ML-r2SCAN+rVV10 gives Fm-3m YB12(100) on R-3m Sb2Te3(0001) (remark: this method failed a lab check) an interface separation energy of 0.80 J/m^2. ML-r2SCAN+rVV10 predicts that β-Co(100)/rhombohedral PdCoO2(0001), lattice match 2 (remark: this method failed a lab check) has an interface separation energy of 5.02 J/m^2. ML-r2SCAN+rVV10 predicts that I4/mmm In(001) on I4/mmm NbGa3(112), fit 2 (remark: this method failed a lab check) has an interface separation energy of 1.64 J/m^2. ML-r2SCAN+rVV10 gives pyrite-type palladium diarsenide (110)/W5Si3-type pentavanadium trisilicide (110) (remark: this method failed a lab check) an interface separation energy of 3.33 J/m^2.